Surrogate-model predictions

Within estimated r²SCAN+rVV10, P63/mmc Be(0001) on Pm-3m CsPbF3(100) (remark: this method failed a lab check: work of separation) is found to have a W_sep of 0.43 J/m2.

cubic Li(100) on top of tetragonal Zr2Si(101) was studied in estimated r²SCAN+rVV10, where its W_sep equals 1.76 J/m2.

tetragonal LaSF(101) on top of cubic CaF2(110) was studied in estimated r²SCAN+rVV10, where its W_sep equals 0.66 J/m2.

Within estimated r²SCAN+rVV10, Fd-3m HfW2(100) on I4/mmm TiH2(101) is found to have a W_sep of 3.26 J/m2.

the Sb(0001)/polar orthorhombic hafnia-structured HfO2(100) interface was studied in estimated r²SCAN+rVV10 (remark: this method failed a lab check: a work of adhesion's change between two substrates), where its W_sep equals 0.36 J/m2.

cubic Ta(110) on top of cubic PbSe(111) was studied in estimated r²SCAN+rVV10 (remark: this method failed a lab check: work of separation), where its W_sep equals 2.55 J/m2.

monoclinic CoGe(001) on top of tetragonal YSi2(103) was studied in estimated r²SCAN+rVV10, where its W_sep equals 3.18 J/m2.

Within estimated r²SCAN+rVV10, cubic Al(100) on top of orthorhombic BaH2(001) (remark: this method failed a lab check: work of separation) is found to have a W_sep of 0.56 J/m2.